Calculated results with some random noise added

## C in Fd-3m, substitutional germanium impurity next to a carbon self-interstitial
approximate HSE06 results
binding energy (positive if they attract) (Ge_C(0) + C_i(0) → Ge_C–C_i(0)): 1.23 eV

## diamond cubic Si in Fd-3m, substitutional tin impurity next to lithium at an interstitial site
approximate HSE06 results
binding energy (positive if they attract) (Sn_Si(0) + Li_i(+1) → Sn_Si–Li_i(+1)): -0.55 eV

## baddeleyite-type HfO2, calcium at the hafnium position next to tungsten at the hafnium position
approximate HSE06 results
transition level below conduction band (0/-1): 2.38 eV

## zinc blende AsB, migration of the ruthenium interstitial, net charge 0, unpaired electrons: 2
approximate r2SCAN results
migration barrier (in all three dimensions): 2 eV

## rhombohedral AlLaO3, hafnium at the aluminum position next to nitrogen at the oxygen position
approximate HSE06 results
remark: Hf_Al–N_O(+4) has rearranged away from the named sites; Hf_Al–N_O(+4) may not be converged
transition level above valence band (+4/+2): 0.92 eV

## β-Ga2O3, Vac_O-mediated C_O diffusion, net charge 0
approximate HSE06 results
migration barrier (along [0 1 0]): 2.23 eV

## GaAs in F-43m, Si migration by the interstitial mechanism, zinc-blende, charge +2
approximate HSE06 results
migration barrier (in all three dimensions): 1.24 eV

## BN in F-43m, S on N's site next to a vacancy of B
approximate HSE06 results
binding energy (positive if they attract) (Fermi level at mid-gap): 4.18 eV

## HfSiO4 in I41/amd, F on O's site next to a vacancy of Hf
approximate HSE06 results
remark: the host may rearrange around F_O–v_Hf(+2); a lower state of F_O–v_Hf(+2) may be missing; the host may rearrange around v_Hf(+1)
binding energy (positive if they attract) (F_O(+1) + v_Hf(+1) → F_O–v_Hf(+2)): 1.36 eV

## c-In2O3, zirconium at the indium position next to fluorine at an interstitial site
approximate HSE06 results
remark: F_i can rearrange into a lower defect
binding energy (positive if they attract) (between neutral defects): 2.46 eV

## bulk 2H-Se2W, migration of the copper interstitial, singly positive
approximate r2SCAN results
migration barrier (within the (0 0 1) plane): 0.27 eV

## β-N4Si3 in P63/m, phosphorus at the silicon position next to phosphorus at the silicon position
approximate HSE06 results
binding energy (positive if they attract) (P_Si(+1) + P_Si(+1) → P_Si–P_Si(+2)): -0.62 eV

## ordered Hf0.5Zr0.5O2 in Pc, aluminum at the zirconium position next to an oxygen vacancy defect, alloy with ordered site occupancy
approximate HSE06 results
binding energy (positive if they attract) (Al_Zr(0) + v_O(+2) → Al_Zr–v_O(+2)): 1.3 eV

## baddeleyite (O2Zr), gallium at the zirconium position next to niobium at the zirconium position
approximate HSE06 results
binding energy (positive if they attract) (Ga_Zr(-1) + Nb_Zr(0) → Ga_Zr–Nb_Zr(-1)): 0.23 eV

## α-quartz O2Si in P3221, potassium at an interstitial site
approximate HSE06 results
remark: the host may rearrange around K_i(-1)
transition level above valence band (+1/-1): 6.94 eV

## fluorite CaF2, calcium vacancy defect next to a fluorine vacancy defect
approximate HSE06 results
remark: the host may rearrange around v_Ca–v_F(+1)
transition level above valence band (+1/0): 1.35 eV

## SnO in P4/nmm, Co migration by the interstitial mechanism, tetragonal, charge +1, unpaired electrons: 2
approximate r2SCAN results
migration barrier (within the (0 0 1) plane): 0.59 eV

## wurtzite BeO in P63mc, Li on Be's site
approximate HSE06 results
transition level above valence band (+1/0): 0.27 eV

## wurtzite AlN, scandium at the aluminum position next to silicon at the aluminum position
approximate HSE06 results
binding energy (positive if they attract) (Sc_Al(0) + Si_Al(+1) → Sc_Al–Si_Al(+1)): 0.07 eV

## α-Al2O3 in R-3c, Zn on Al's site next to interstitial H
approximate HSE06 results
binding energy (positive if they attract) (Zn_Al(+1) + H_i(+1) → Zn_Al–H_i(+2)): 0.58 eV

## ordered zinc blende In0.5Ga0.5As, migration of the tungsten interstitial, doubly positive, unpaired electrons: 2
approximate HSE06 results
remark: The search reached its limit of time before it had tried every likely hop, so a lower path is likelier than usual; If the spin changes on the way, to 4 unpaired electrons, the barrier in HSE06 could be as low as 0.90 eV
migration barrier (within the (0 0 1) plane): 0.87 eV

## zircon-type O4SiZr, migration of the chlorine interstitial, singly negative
approximate HSE06 results
remark: In r2SCAN a form with the displaced host atom further from the guest, or the host further rearranged, lies up to 0.5 eV below the lowest compact form
migration barrier (along [0 0 1]): 0.35 eV

## wurtzite OZn in P63mc, copper at the zinc position next to tin at the zinc position
approximate HSE06 results
binding energy (positive if they attract) (Fermi level at the conduction band's bottom): 0.58 eV

## fcc Au, Vac_Au-mediated W_Au diffusion
approximate r2SCAN results
migration barrier (in all three dimensions): 1.9 eV

## Ge-I, substitutional aluminum impurity next to a substitutional gallium impurity
approximate HSE06 results
remark: Al_Ge–Ga_Ge(0) may not be converged
binding energy (positive if they attract) (between neutral defects): -0.62 eV

## wurtzite GaN in P63mc, Mg on Ga's site next to a vacancy of Ga
approximate HSE06 results
remark: the host may rearrange around Mg_Ga–v_Ga(0); Mg_Ga–v_Ga can rearrange into a lower defect
binding energy (positive if they attract) (Mg_Ga(-1) + v_Ga(+1) → Mg_Ga–v_Ga(0)): 0.2 eV

## 3C-CSi, aluminum at the silicon position next to a carbon-on-silicon antisite
approximate HSE06 results
transition level above valence band (0/-1): 0.5 eV

## zinc blende TeZn, tellurium vacancy defect next to hydrogen at an interstitial site
approximate HSE06 results
remark: the host may rearrange around v_Te–H_i(-1); v_Te–H_i can rearrange into a lower defect
transition level above valence band (+1/-1): 1.72 eV

## N2OSi2 in Cmc21, aluminum at the silicon position next to boron at the silicon position
approximate HSE06 results
transition level above valence band (-1/-2): 2.46 eV

## garnet Al5O12Y3, migration of the iron interstitial, triply positive, unpaired electrons: 5
approximate r2SCAN results
migration barrier (in all three dimensions): 0.71 eV

## hexagonal La2O3, migration of the arsenic interstitial, triply positive
approximate HSE06 results
remark: The lowest form's or the saddle's largest moves, in the smaller cell and then in HSE06, add up to over 0.8 Å, so HSE06's value is less sure
migration barrier (within the (0 0 1) plane): 2.02 eV

## bixbyite O3Y2, migration of the chlorine interstitial, singly positive
approximate HSE06 results
migration barrier (in all three dimensions): 1.75 eV